Estimated by a model fitted to DFT

Within ML-estimated r2SCAN+rVV10, Pm-3m LaB6(111) on Fd-3m ZnGa2O4(111) (remark: this method failed a lab check: work of separation) is found to have a work of separation W_sep of 1.91 J m⁻².
β-Mo₂N(101) deposited on AuCu3-type TmIn₃(110) was studied in ML-estimated r2SCAN+rVV10, where its work of separation W_sep equals 3.45 J m⁻².
orthorhombic PdSi(011) deposited on hexagonal Hf(101̄1) was studied in ML-estimated r2SCAN+rVV10, where its work of separation W_sep equals 3.68 J m⁻².
P63/mmc Ti(0001) on I4/mcm Ta5Si3(110) was studied in ML-estimated r2SCAN+rVV10, where its work of separation W_sep equals 5.09 J m⁻².